Properties predicted by machine learning for possibly hypothetical materials (not simulated directly).

Mg-Al-Zn-Ag compound Mg$_8$Al$_5$Zn$_{15}$Ag$_9$ (Cmc2$_1$) / ML-DFT (r2SCAN) (remark: without LO-TO splitting) / highest Γ-point phonon frequency: 307 cm⁻¹
Ti$_3$ZnLa$_2$Hg$_2$O$_{12}$ (P1) / ML-DFT (r2SCAN) (remark: without LO-TO splitting) / highest Γ-point phonon frequency: 783 cm⁻¹
dysprosium magnesium hafnium oxide Dy$_2$MgHfO$_6$ (P2$_1$/c) / ML-hybrid DFT (HSE06) (remark: without LO-TO splitting) / highest Γ-point phonon frequency: 696 cm⁻¹
Bi$_2$GeO$_5$ (Cm) / ML-DFT (r2SCAN) (remark: without LO-TO splitting) / highest Γ-point phonon frequency: 796 cm⁻¹
CsK$_2$HoP$_2$O$_8$ (P$\bar{3}$m1) / ML-DFT (r2SCAN) (remark: without LO-TO splitting) / highest Γ-point phonon frequency: 1151 cm⁻¹
Na2MgSiS4 (P2/m) / ML-r2SCAN+rVV10 (remark: without LO-TO splitting) / highest Γ-point phonon frequency: 474 cm⁻¹
W$_2$Ag$_3$Li$_3$O$_6$F$_6$ (R$\bar{3}$) / ML-DFT (r2SCAN) (remark: without LO-TO splitting) / highest Γ-point phonon frequency: 898 cm⁻¹
Ag2ZnTiTe4 (#121) / ML-HSE06+D3 (remark: without LO-TO splitting) / highest Γ-point phonon frequency: 272 cm⁻¹